ML estimates for materials that may not exist (not simulated directly)

Formula; Space group; Case; Theory; Remark; Result
NbSn2; P6/mmm; paired Sn-on-Nb and Nb-on-Sn antisites, charge: 0; ML-r2SCAN; -; energy cost of swapping two nearby atoms 2.6 eV
film of tetragonal SnO2 (100) on δ-NbN (100); -; -; ML-r2SCAN+rVV10; this method failed a lab check; work of separation 2.6 J/m2